Surrogate-model predictions

ML-HSE06 run on Si-I, extra C atom between lattice sites next to an extra Si atom between lattice sites finished: binding energy of the +1 complex = 3.22 eV